- PbZr$_{0.75}$Ti$_{0.25}$O$_3$/Sr$_{0.5}$Pb$_{0.5}$Zr$_{0.75}$Sn$_{0.25}$O$_3$ on PrScO$_3$(001): an ML model of a dielectric-dependent hybrid with spin–orbit coupling (remark: this method failed a lab check) conduction band offset E$_c$(Sr$_{0.5}$Pb$_{0.5}$Zr$_{0.75}$Sn$_{0.25}$O$_3$) − E$_c$(PbZr$_{0.75}$Ti$_{0.25}$O$_3$) 1.0 eV